Rough figures, taken from calculations and perturbed at random

approximate HSE06 run on HfZrO4 (Pc), Mg_Hf-Mg_Hf complex, an ordered alloy (remark: the host may rearrange around Mg_Hf–Mg_Hf(-2); Mg_Hf–Mg_Hf(-4) can rearrange into a lower defect; Mg_Hf–Mg_Hf(-4) may not be converged) finished: transition level for -2/-4 relative to the VBM = 1.94 eV
approximate r2SCAN run on SiGe, ordered as zinc blende (the real alloy is random), 0 state of interstitial Zr, unpaired electrons: 2 finished: kinetic barrier to long-range diffusion (in all three dimensions) = 1.76 eV